Values estimated by a neural network for materials that may not exist (not calculations):

ML-r2SCAN+U run on cerium vanadate in I41/amd, for T = 300 K finished: coherence contribution to lattice thermal conductivity in percent = 4
ML-r2SCAN+U run on Ti2MgCa3As2O12 in Cmce, for T = 300 K finished: coherence contribution to lattice thermal conductivity in percent = 23
ML-DFT (r2SCAN) run on YLa3O6 in R-3, for T = 300 K finished: coherence contribution to lattice thermal conductivity in percent = 6
ML-DFT (r2SCAN) run on SrBi6Se4(PSe4)4 in P-1, at 300 K finished: coherence contribution to lattice thermal conductivity in percent = 40